Approximate values from a learned model for possibly hypothetical materials

ML-HSE06 with spin-orbit coupling gives Cs4La3NpS8 (R-3m) an estimated band gap of 1.8 eV.
ML-HSE06 predicts that Sr2AlGaS5 (Cmc21) has an estimated band gap of 3.1 eV.
ML-HSE06 gives InGe3N5 (P21/c) an estimated band gap of 2.8 eV.
ML-HSE06 predicts that Ti3NbB3O13 (R3) has an estimated band gap of 4.2 eV.
ML-HSE06 predicts that CaLaAlThO6 (R3) has an estimated band gap of 6.1 eV.
ML-DD-RSH-CAM with spin-orbit coupling predicts that TiV8Ge3Mo4O40 (R3) has an estimated band gap of 4.9 eV.
ML-HSE06 gives Li3Ho7Te3Se9 (P1) (remark: 4f levels left out) an estimated band gap of 2.0 eV.
ML-HSE06+D3 gives Ca2AsAt (R-3m) an estimated band gap of 2.1 eV.
ML-HSE06+D3 predicts that Mn16Te48AtBr15 (Pm) has an estimated band gap of 0.6 eV.
ML-HSE06 predicts that Cd2AsI (R-3c) has an estimated band gap of 1.5 eV.
ML-HSE06 gives Sr3Sc2O5Br2 (I4/mmm) an estimated band gap of 5.6 eV.
ML-HSE06 gives Au2NiPtO6 (R3) an estimated band gap of 1.7 eV.